Estimates, from a fitted model

For each compound: ML-estimated lattice thermal conductivity κ_L [W/(m K)]; ML-estimated indentation hardness [GPa]
HoNi0.276Ta0.644Sb = 3.24 4.46
P63/mcm LaGaRh = 2.13 4.55
CuSb0.63Al0.37Te2 = 1.49 1.86
MgZrCo2Sb2 = 3.65 6.5
P4/nmm LiBiSeO = 1.49 1.54
YScSi = 6.4 4.65
SrLaSb2 = 1.91 2.47
CoGe3 = 3.29 5.7